Estimates from a network trained on simulations (not calculations).

| compound | space group | case | theory | remark | E(0/−) - E_VBM [eV] |
|---|---|---|---|---|---|
| TeO2 | Pbca | nitrogen dopant on a tellurium site | ML-r2SCAN+rVV10 with HSE06 band edges | further charges may be stable | 1.1 |
| Bi2SrSi2O8 | C2/c | chromium dopant on a bismuth site | ML-HSE | further charges may be stable | 2.9 |
| Al2Te2O9 | R-3c | nitrogen dopant on an oxygen site | ML-r2SCAN with HSE06 band edges | further charges may be stable | 2.7 |
| TiO2 | Pnma | Fe on Ti's site | ML-r2SCAN with HSE06 band edges | further charges may be stable | 1.7 |
| SnMgAsP | I212121 | carbon dopant on a phosphorus site | ML-r2SCAN+rVV10 with HSE06 band edges | further charges may be stable | 0.1 |
| ZrCa2O4 | C2/m | calcium self-interstitial | ML-HSE | further charges may be stable | 5.0 |
| HfS2 | Pca21 | La on Hf's site | ML-PBE0 | further charges may be stable | 0.1 |
| Hg4Cd8Te3S9 | R3m | lithium dopant on a mercury site | ML-HSE | further charges may be stable | 0.1 |